At the ML-r²SCAN+rVV10 with HSE06 band edges level, ScGe2(021) [Cmcm]/GaN(0001)B [P6_3mc], fit 3 (remark: this method failed a lab check) shows an n-type SBH of 0.88 eV.

According to ML-DFT-r2SCAN, La2Ag2O2TeSe [P4mm, no. 99] has a high-frequency relative permittivity of 7.18.